1. YSe deposited on ZnSe(110): ML-r²SCAN with HSE06 band edges (remark: this method failed a lab check) Schottky barrier height for holes 1.7 eV
2. Nb$_2$Se deposited on AlGaN$_2$(000-1): ML-r²SCAN with HSE06 band edges (remark: this method failed a lab check) Schottky barrier height for holes 2.0 eV
3. ScAl$_3$ deposited on c-BN(001): ML-r²SCAN with HSE06 band edges (remark: this method failed a lab check) Schottky barrier height for holes 2.9 eV
4. YCu$_2$ deposited on AlN(0001): ML-r²SCAN with HSE06 band edges (remark: this method failed a lab check) Schottky barrier height for holes 2.9 eV
5. Ni$_2$Si deposited on F-terminated diamond(110): ML-r²SCAN with HSE06 band edges (remark: this method failed a lab check) Schottky barrier height for holes 4.3 eV
6. Be5Au on c-BN(001): ML-r²SCAN with HSE06 band edges (remark: this method failed a lab check) Schottky barrier height for holes 3.1 eV
7. Nb$_3$Sb deposited on O-terminated diamond(110): ML-r²SCAN with HSE06 band edges (remark: this method failed a lab check) Schottky barrier height for holes 1.9 eV
8. Ta$_2$Ni deposited on ZnO(10-10): ML-r²SCAN with HSE06 band edges (remark: this method failed a lab check) Schottky barrier height for holes 2.7 eV
9. Pd$_2$Ga deposited on ZnO(000-1): ML-r²SCAN with HSE06 band edges (remark: this method failed a lab check) Schottky barrier height for holes 2.1 eV
10. PtAl2 on 4H-SiC(0001): ML-r²SCAN with HSE06 band edges (remark: this method failed a lab check) Schottky barrier height for holes 1.6 eV
11. NbCrN deposited on ZnS(001): ML-r²SCAN with HSE06 band edges (remark: this method failed a lab check) Schottky barrier height for holes 2.2 eV
12. Ru deposited on c-BN(001): ML-r²SCAN with HSE06 band edges (remark: this method failed a lab check) Schottky barrier height for holes 2.3 eV